| Compound | Space group | Case | Method | Site-exchange energy for two neighboring atoms [eV] |
|---|---|---|---|---|
| WB$_{26}$N$_{27}$ | Cm | B and W on each other's sites, charge: 0 | ML-DFT-r2SCAN | 1.48 |
| CdSe | F-43m | Cd and Se on each other's sites, charge: 0 | ML-r2SCAN+rVV10 | 5.24 |